Predictions of a model fitted to DFT for known or invented materials (not simulated directly)

With ML-r²SCAN, we obtain for Li2KP3O9 (space group P-1) (remark: without LO-TO splitting) a highest optical phonon frequency at Γ of 1294 1/cm. With ML-r²SCAN, we obtain for ZnV2S4 (space group Ima2) (remark: without LO-TO splitting) a highest optical phonon frequency at Γ of 404 1/cm. Calculations on sodium tungstate (Na2WO4) (space group Fd-3m) with ML-r²SCANh (remark: without LO-TO splitting) yield a highest optical phonon frequency at Γ of 959 1/cm. Calculations on Zn2Cu2O3 (space group P2) with ML-r²SCAN (remark: without LO-TO splitting) yield a highest optical phonon frequency at Γ of 660 1/cm.